A fitted model's guesses for known or invented materials:

Formula & Symmetry & Method & Result \\
\hline
Sb$_{3}$As$_{2}$P$_{3}$Ru$_{2}$Pb$_{4}$ & Fmm2 & ML-DFT (r2SCAN) & average linear thermal expansion coefficient at 300 K 10.2 ppm/K \\
W$_{2}$Y$_{2}$Ra$_{3}$BaO$_{12}$ & C2 & ML-r2SCAN+U & average linear thermal expansion coefficient at 300 K 8.2 ppm/K \\
Co2TiSn & Fm-3m & ML-DFT (r2SCAN) & average linear thermal expansion coefficient at 300 K 9.3 ppm/K \\
hafnium molybdenum sulfide (HfMo$_{6}$S$_{8}$) & P$\bar{1}$ & ML-DFT (r2SCAN) & average linear thermal expansion coefficient at 300 K 9.2 ppm/K \\
Sr$_{6}$Ni$_{23}$Zr intermetallic & Fm$\bar{3}$m & ML-r2SCAN, quasi-harmonic to first order & α$_{V}$/3 at 300 K (r2SCAN) 13.1 ppm/K \\
rhenium rhodium silicide (Re$_{7}$RhSi$_{8}$) & R3 & ML-r2SCAN, quasi-harmonic to first order & α$_{V}$/3 at 300 K (r2SCAN) 4.6 ppm/K \\
Mn3Cr3Ge2 & Cm & ML-DFT (r2SCAN) & average linear thermal expansion coefficient at 300 K 17.4 ppm/K \\
CsCa3SbPbSe7 & C2/c & ML-r2SCAN+rVV10, quasi-harmonic to first order & α$_{V}$/3 at 300 K (r2SCAN) 17.0 ppm/K \\
Fe7Zn & Im-3m & ML-r2SCAN, quasi-harmonic to first order & α$_{V}$/3 at 300 K (r2SCAN) 12.0 ppm/K \\
Mg3ZrSi4Ni6 & P3m1 & ML-r2SCAN, quasi-harmonic to first order & α$_{V}$/3 at 300 K (r2SCAN) 11.6 ppm/K \\
zirconium nickel nitride (Zr$_{2}$NiN) & Cmce & ML-DFT (r2SCAN) & average linear thermal expansion coefficient at 300 K 7.8 ppm/K \\
francium platinum lead oxide (Fr$_{4}$PtPb$_{9}$O$_{10}$) & P$\bar{3}$m1 & ML-r2SCAN, quasi-harmonic to first order & α$_{V}$/3 at 300 K (r2SCAN) 16.8 ppm/K \\
lanthanum titanium carbide (LaTi$_{3}$C$_{4}$) & P6$_{3}$/mmc & ML-r2SCAN, quasi-harmonic to first order & α$_{V}$/3 at 300 K (r2SCAN) 7.7 ppm/K \\
V2C & P-3m1 & ML-DFT (r2SCAN) & average linear thermal expansion coefficient at 300 K 5.0 ppm/K \\
calcium niobium oxide (CaNb$_{7}$O$_{9}$) & P4/mmm & ML-DFT (r2SCAN) & average linear thermal expansion coefficient at 300 K 6.4 ppm/K \\
MgVP2N2O4 & Aea2 & ML-r2SCAN, quasi-harmonic to first order & α$_{V}$/3 at 300 K (r2SCAN) 4.7 ppm/K \\
Hf$_{3}$GeB$_{4}$AsPt$_{3}$ & P$\bar{4}$2m & ML-r2SCAN, quasi-harmonic to first order & α$_{V}$/3 at 300 K (r2SCAN) 7.7 ppm/K \\
K7LiPb8O12 & P1 & ML-r2SCAN, quasi-harmonic to first order & α$_{V}$/3 at 300 K (r2SCAN) 17.8 ppm/K \\
tantalum cobalt boride (TaCoB) & Cmcm & ML-r2SCAN, quasi-harmonic to first order & α$_{V}$/3 at 300 K (r2SCAN) 6.2 ppm/K \\
BaYAlO4 & P212121 & ML-DFT (r2SCAN) & average linear thermal expansion coefficient at 300 K 9.6 ppm/K \\
CaY$_{3}$Ni$_{8}$ intermetallic & P3$_{1}$12 & ML-DFT (r2SCAN) & average linear thermal expansion coefficient at 300 K 12.0 ppm/K \\
Re$_{4}$In$_{3}$ intermetallic & Fd$\bar{3}$m & ML-r2SCAN, quasi-harmonic to first order & α$_{V}$/3 at 300 K (r2SCAN) 8.6 ppm/K \\
MgV4Os5 & P4/mmm & ML-r2SCAN, quasi-harmonic to first order & α$_{V}$/3 at 300 K (r2SCAN) 6.8 ppm/K \\
ScV$_{2}$Ge$_{3}$Ir$_{4}$W & P3m1 & ML-DFT (r2SCAN) & average linear thermal expansion coefficient at 300 K 6.8 ppm/K \\
V3GeC2 & P63/mmc & ML-r2SCAN, quasi-harmonic to first order & α$_{V}$/3 at 300 K (r2SCAN) 8.1 ppm/K \\
PdSi & Pm-3m & ML-DFT (r2SCAN) & average linear thermal expansion coefficient at 300 K 17.5 ppm/K \\
Ru$_{4}$Sn$_{8}$Co$_{3}$ZnMg$_{2}$ & P4$_{2}$/mmc & ML-DFT (r2SCAN) & average linear thermal expansion coefficient at 300 K 11.7 ppm/K \\
strontium rhodium oxide (SrRh$_{2}$O$_{4}$) & Pnma & ML-r2SCAN, quasi-harmonic to first order & α$_{V}$/3 at 300 K (r2SCAN) 7.1 ppm/K \\
WCoCr intermetallic & I4mm & ML-r2SCAN, quasi-harmonic to first order & α$_{V}$/3 at 300 K (r2SCAN) 6.9 ppm/K \\
PdPtAu & P4/nmm & ML-r2SCAN, quasi-harmonic to first order & α$_{V}$/3 at 300 K (r2SCAN) 12.5 ppm/K \\
RhPtCu$_{3}$ intermetallic & P6$_{3}$/mmc & ML-r2SCAN, quasi-harmonic to first order & α$_{V}$/3 at 300 K (r2SCAN) 11.5 ppm/K \\
zinc beryllium tin sulfide (Zn$_{2}$BeSnS$_{4}$) & P312 & ML-r2SCAN, quasi-harmonic to first order & α$_{V}$/3 at 300 K (r2SCAN) 11.3 ppm/K \\